Estimates, from a fitted model

For each compound: ML-estimated modulus of rigidity [GPa]; ML-estimated bulk modulus [gigapascals]; ML-estimated thermal conductivity [W/(m K)]; ML-estimated Debye temperature θ_D [K]
BeV₃Nb₃P₆O₂₅ = 51 75 3.03 510
Zr₄InN₃ = 98 190 10.1 460
Na₂Li₁₀La₁₂S₉N₁₀ = 43.0 70 1.74 350
Er₂MgSi₂ = 65 84 17.0 380
Pd₂WO₄ = 28.6 96 3.14 250
V₂B = 176 237 59 790
NdHo₂PO₇ = 67 149 1.70 430
CaBPdO = 53 122 6.1 390